Estimated by a model fitted to DFT

When indium incorporated on the aluminum sublattice adjacent to tin incorporated on the aluminum sublattice in α-alumina is calculated with estimated DFT-HSE06, the binding energy (In_Al^{×} + Sn_Al^{•} ⇌ (In_Al-Sn_Al)^{•}, positive = bound) is 0.03 eV. When a vacancy of O next to interstitial Cu in monoclinic ZrO2 (P21/c) is calculated with estimated DFT-HSE06 (remark: shallow levels aren't counted), the trap level Et − Ev (1+/0) is 4.62 eV. We ran estimated DFT-HSE06 on tin incorporated on the lanthanum sublattice adjacent to the manganese interstitial in rhombohedral lanthanum aluminate (No. 167) (remark: shallow levels aren't counted) and found that its trap level Et − Ev (1+/0) is 3.64 eV. When germanium incorporated on the tungsten sublattice adjacent to tantalum incorporated on the tungsten sublattice in 2H-tungsten diselenide (No. 194) is calculated with ML-estimated DFT-HSE06, the binding energy (neutral pair from neutral constituents, positive = bound) is 0.01 eV.